Q: What does ML-r²SCAN give for the (20-1) surface plane of OsBi2 (space group C2/m, #12)?
A: The energy of adsorption of OH (r²SCAN meta-GGA) is 0.26 eV.

Task: estimate the ML-r²SCAN result for Sc8PdGa2 (space group C2/m, #12).
Answer: plasma frequency 1.53 eV